Crystal & Space group & Method & Result \\
\hline
LiU2Ti4P7 & C2 & ML-r2SCAN & formation energy -1.2 eV per atom \\
ordered Na2Sn0.5Ge0.5FCl3 & P-1 & ML-G0W0 with spin-orbit coupling & predicted band gap 5.3 eV \\